Rough figures, taken from calculations and perturbed at random

At the approximate DFT-HSE06 level, the Al<sub>Hf</sub>–Nb<sub>Hf</sub> center in baddeleyite-type hafnium(IV) oxide shows a pairing energy (positive means attraction) for (Al<sub>Hf</sub>-Nb<sub>Hf</sub>) (q = 0) formed from Al<sub>Hf</sub> (q = -1) + Nb<sub>Hf</sub> (q = +1) of 0.65 eV.